Machine-learning estimates for real and hypothetical materials (not first-principles results).

| Formula | Space group | Theory | Remark | Result |
|---|---|---|---|---|
| 1L-Bi2Te3 in contact with nickel(111) | - | ML-r2SCAN+rVV10 with HSE06 band edges | this method failed a lab check | Ec − EF at the interface -0.7 eV |
| FeGe3O19Pb2Ti5 | Pmmm | ML-r2SCAN+U | - | predicted bandgap 1.4 eV |